Machine-learning estimates, not calculations

crystal, theory, remark, result
fcc Cu(110) on top of cubic GaP(110), ML-r2SCAN+rVV10, this method failed a lab check: work of separation, work of separation per unit area 1.9 J m-2
cubic TbHg(110) on top of fcc Cu(111), ML-r2SCAN+rVV10, -, work of separation per unit area 2.6 J m-2
cubic TiIr3(100) on top of C15 LuIr2(100), ML-r2SCAN+rVV10, -, work of separation per unit area 5.2 J m-2
R-3m B6As(10-11) on Fm-3m Li2Se(110), ML-r2SCAN+rVV10, -, work of separation per unit area 1.2 J m-2
I4/mcm Mo2B(101) on I4/mcm Ni2B(110), ML-r2SCAN+rVV10, -, work of separation per unit area 5.1 J m-2
cubic MgPd(110) on top of rhombohedral YOF(0001), ML-r2SCAN+rVV10, this method failed a lab check: work of separation, work of separation per unit area 0.6 J m-2
tetragonal CoGa3(111) on top of rhombohedral Sb(0001), ML-r2SCAN+rVV10, -, work of separation per unit area 0.9 J m-2
monoclinic Hf2Te(100) on top of cubic AcH2(111), ML-r2SCAN+rVV10, -, work of separation per unit area 1.3 J m-2
P-3m1 BaMg2P2(0001) on P63mc CdBr2(0001), ML-r2SCAN+rVV10, -, work of separation per unit area 0.3 J m-2
L10 NbIr(110) on top of antifluorite Na2O(111), ML-r2SCAN+rVV10, this method failed a lab check: work of separation, work of separation per unit area 1.4 J m-2
kesterite Cu2ZnSnS4(100) on top of cubic antiperovskite K3AuO(100), ML-r2SCAN+rVV10, -, work of separation per unit area 1.2 J m-2
CoAl(110) in contact with Zr-terminated orthorhombic perovskite-structured SrZrO3(101), ML-r2SCAN+rVV10, this method failed a lab check: a work of adhesion's change between two substrates, interface separation energy 1.7 J m-2
cubic Ir(100) on top of delafossite CuCrO2(01-12), ML-r2SCAN+rVV10, this method failed a lab check: work of separation, work of separation per unit area 2.2 J m-2
Fm-3m NbN(100) on Im-3m Mo(110), ML-r2SCAN+rVV10, -, work of separation per unit area 3.7 J m-2
cubic LaRh2(100) on top of cubic RbBr(100), ML-r2SCAN+rVV10, this method failed a lab check: work of separation, work of separation per unit area 0.5 J m-2
Pnma CaTiO3(001) on Pnma CaSnO3(100), ML-r2SCAN+rVV10, -, work of separation per unit area 3 J m-2
Fd-3m SrPd2(100) on I41md NbAs(001), ML-r2SCAN+rVV10, -, work of separation per unit area 3 J m-2
cubic ErNiSb(110) on top of monoclinic BaBiO3(010), ML-r2SCAN+rVV10, -, work of separation per unit area 2.9 J m-2
fcc Rh(100) on top of AuCu3-type TmIn3(110), ML-r2SCAN+rVV10, -, work of separation per unit area 3.7 J m-2
trirutile ZnSb2O6(100) on top of cubic BeS(100), ML-r2SCAN+rVV10, -, work of separation per unit area 2.2 J m-2
TaN(10-10) (P-6m2) on top of rhombohedral InSe(0001), ML-r2SCAN+rVV10, this method failed a lab check: work of separation, work of separation per unit area 0.3 J m-2
Li(110) in contact with α-MoB-structured MoB(110), ML-r2SCAN+rVV10, "this method has passed no lab check, and failed one on pairs that react", interface separation energy 2.4 J m-2
NaCl-type NdS(100) on top of cubic PtP2(100), ML-r2SCAN+rVV10, this method failed a lab check: work of separation, work of separation per unit area 2 J m-2
Im-3m Cr(110) on Pm-3m ErMg(100), ML-r2SCAN+rVV10, -, work of separation per unit area 2.7 J m-2
trigonal PtSe2(0001) on top of orthorhombic ZrSi(001), ML-r2SCAN+rVV10, -, work of separation per unit area 1.3 J m-2
cubic Rb2Se(110) on top of cubic NaCl(110), ML-r2SCAN+rVV10, -, work of separation per unit area 0.5 J m-2
B2 VTc(110) on top of wurtzite-stannite Cu2MgSiSe4(010), ML-r2SCAN+rVV10, this method failed a lab check: work of separation, work of separation per unit area 1.8 J m-2
tetragonal CoPt(001) on top of D03 Fe3Al(100), ML-r2SCAN+rVV10, -, work of separation per unit area 5 J m-2
C2/m Nb6C5(11-1) on R-3c LaAlO3(0001), ML-r2SCAN+rVV10, this method failed a lab check: work of separation, work of separation per unit area 1.6 J m-2
MAX-phase Ti2GaN(0001) on top of hexagonal Sc5Si3(10-10), ML-r2SCAN+rVV10, -, work of separation per unit area 3.9 J m-2
cubic Cu3Au(110) on top of rhombohedral BiI3(01-12), ML-r2SCAN+rVV10, this method failed a lab check: work of separation, work of separation per unit area 1.1 J m-2
orthorhombic MgGeN2(010) on top of monoclinic Sr2B2O5(001), ML-r2SCAN+rVV10, -, work of separation per unit area 1.1 J m-2